All results below come from a machine-learned surrogate that estimates what the named method would give; none is a calculation or measurement. Some random noise has been added.

We report the ML-HSE06 neutral-pair binding energy for a single Sr atom replacing Ge directly beside O at a site normally held by Si in SiGe as 3.54 eV.
Density functional theory with ML-HSE06 puts the pair binding energy (neutral charge states, negative if unbound) for interstitial Na with the Pd_i defect as its nearest neighbour in silicon at 1.4 eV.
System: germanium with Bi substituting for Ge sitting right next to interstitial Zn; functional: ML-HSE06; neutral binding energy (referenced to the two isolated neutral defects, positive if pairing is favoured): 0.16 eV.
We report the ML-HSE06 interstitial trapping energy (energy before capture minus energy after, neutral charge states throughout) for interstitial Fe bound to the Se2V cluster in germanium as 3.0 eV.
ML-HSE06 pair binding strength (energy by which the neutral pair lies below its separate neutral constituents) for substitutional La on the Si site with Al at a site normally held by Ge as its nearest neighbour in SiGe: about 1.3 eV.
The ML-HSE06 interstitial trapping energy (energy before capture minus energy after, neutral charge states throughout) for one B atom in an interstitial position attached to a monovacancy with one B substituted in its first shell in germanium is 5.7 eV.
At the ML-HSE06 level, the pairing energy (isolated neutral defects minus neutral pair, positive if bound) for a single O interstitial paired with a single Sc interstitial at nearest-neighbour distance in SiGe, ordered as zinc blende (the real alloy is random) is 1.2 eV.
For reference, the ML-HSE06 pair binding energy for Pt occupying one Ge site adjacent to substitutional Au on the Ge site in SiGe, ordered as zinc blende (the real alloy is random) (remark: all defects neutral) is 0.2 eV.
Using ML-HSE06, we find that the pair binding energy (neutral charge states, negative if unbound) for the N_i defect directly beside the Ag_Si substitutional defect in silicon is 0.8 eV.
Density functional theory with ML-HSE06 puts the interstitial-to-cluster binding energy for interstitial Co bound to a monovacancy with four N substituted in its first shell in germanium (remark: all defects neutral) at 0.42 eV.
ML-HSE06 pair dissociation energy (energy needed to split the neutral pair into isolated neutral defects) for a pair of adjacent defects in SiGe (F-43m) comprising a single C interstitial and Li at an interstitial site: 1.4 eV.
The ML-HSE06 prediction for the binding energy (separated minus paired, all defects neutral) of Ge (Fd-3m) containing substitutional Sn on the Ge site and a substitutional F atom as nearest neighbours is 0.8 eV.
The ML-HSE06 result for the binding energy of a complex of Ag at a site normally held by Si and a single Nb interstitial at nearest-neighbour separation in SiGe (F-43m) (remark: all defects neutral) is about 2.2 eV.
